Throughout this document, values are a machine-learned model's estimates of what the named functional would produce, not calculations or measurements. Some random noise has been added.

In this work, the relaxed adhesion energy (work per area to split the interface, minimized over which surface keeps the impurity) for an interface holding a sheet density of 8.8e14 S atoms per cm² between RuAl(110) and CrB-type TaB(111) (remark: this method has passed no lab check, and failed one on pairs that react) at the ML-r2SCAN+rVV10 level is 1.7 J/m2.
In the ML-r2SCAN description of Pd(111) deposited over Cl at an areal density of 8.6 nm^-2 on SiO2(101) (α-cristobalite structure) (remark: not checked against measurements), the relaxed work of adhesion is about 0.20 J/m2.
In ML-r2SCAN+rVV10, the relaxed work of separation (impurity left on the energetically preferred surface) associated with the Pd(001)/Al2O3(11-20) (corundum structure) interface after the addition of 4.2e14 Ti atoms per square centimetre (remark: this method failed a lab check: a work of adhesion's change between two substrates) is 1.4 J/m2.
The ML-r2SCAN+rVV10 functional places the interfacial work of separation for an overlayer of Sb(0001) on B-type pentoxide-type Ta2O5(100) with 2.00 ML of Cl at the buried interface (remark: this method failed a lab check: a work of adhesion's change between two substrates) at about 0.5 J/m2.
For Au(111) on rhenium trioxide-type ReO3(110) with 5.1e14 atoms/cm² of B trapped beneath the film (remark: not checked against measurements), ML-r2SCAN gives the relaxed work of separation as 0.4 J/m2.
